Compound & Space group & Case & Functional & Remark & Result \\
\hline
a-La$_{0.47}$Si$_{0.38}$Al$_{0.15}$O$_{1.01}$N$_{0.454}$ & - & - & ML-r2SCAN meta-GGA & a learned potential made the glass & formation energy -2.73 eV/atom \\
GeS & Pnma & Ge and S on each other's sites, charge: 0 & ML-r2SCAN+rVV10 & - & energy to exchange two nearby atoms 2.82 eV \\
(111)-oriented V$_{11}$Ge$_{8}$ surface & Pnma & - & ML-r2SCAN meta-GGA & - & surface energy 1.84 J/m2 \\
V3Re4Co & Im-3m & - & ML-r2SCAN meta-GGA & - & plasma frequency 4.53 eV \\